ML estimates for known or invented materials:

Compound & Symmetry & Case & Method & Remark & Result \\
\hline
BiInNi$_{6}$ & P4/mmm & - & ML-r2SCAN & - & volume dependence of the magnetic moment, ∂ln m/∂ln V 5.01 \\
SnCdAg$_{2}$S$_{4}$ & Pc & gallium on the cadmium site, in the growth that favours it most & ML-r²SCAN+rVV10 with HSE06 band edges & further charges may be stable & formation energy E$_{f}$ of the defect with charge +1 for a Fermi level at the top of the valence band -0.56 eV \\